We used a machine-learned model to estimate what the named method would give for every value below; these are not calculations or measurements. Some random noise has been added.

According to estimated r²SCAN, the separation energy per unit area (after relaxation, impurity kept on the side that minimizes the energy) for an overlayer of Ni(111) on Y2O3(110) with chlorine at 1/2 monolayer coverage at the buried interface (remark: not checked against measurements) equals 0.2 J m-2.
With the estimated HSE functional, the binding energy Eb (energy released on pairing) for neutral defects for Al on Ge's site next to interstitial Ta in diamond-cubic Ge (Fd-3m) works out to 1.7 eV.
In the estimated HSE description of the Nb–Pt complex (Nbᵢ–Ptᵢ) in ZB InP, the pairing energy (neutral pair from neutral constituents, positive = bound) is 1.4 eV.
What does estimated HSE give for the E_bind (neutral defects, positive = bound) of a Ta–W defect pair (Ta_Zr–W_i) in ZrSiO4 (No. 141)? 0.5 eV.
